# Surrogate-model predictions for possibly hypothetical materials (not first-principles results)

At the ML-r2SCAN level, the (211) surface of AuMo (Pm-3m) shows a work function of 4.60 eV.